## rhombohedral Ag3Y2Gd3Na2O10 (space group R-3m)
ML-HSE06 results
E(lowest non-FM order) − E(FM): -2 meV per magnetic atom